Neural-network predictions for known or invented materials (not simulated directly):

[ML-hybrid DFT (HSE06)] NaAsO3NH3 (P63): electronic contribution to the dielectric constant = 2.58
[ML-RPBE] CrLi3(103) (I4/mmm): *OOH adsorption energy ΔE from RPBE = 1.82 eV
[ML-DFT (r2SCAN)] Pt (Fd-3m), dilute Cd solute: solution energy referenced to the solute's elemental chemical potential = -0.91 eV
[ML-r2SCAN+rVV10] In(101)/ZrNCl monolayer: Wad (unrelaxed) = 0.32 J/m^2
[ML-r2SCAN+rVV10] Zr3Cr2Mo3WO24 (Cc): bulk elastic modulus = 41.7 GPa
[ML-DFT (r2SCAN)] ZnSiSb2 (I-42d) (remark: without LO-TO splitting): highest optical phonon frequency at Γ = 347 cm⁻¹
[ML-DFT (r2SCAN)] NbZn3/SiGe(001): interfacial energy = 0.93 J/m^2
[ML-r2SCAN+rVV10] H24C18N8O9 (C2/c): predicted VBM–CBM gap = 2.68 eV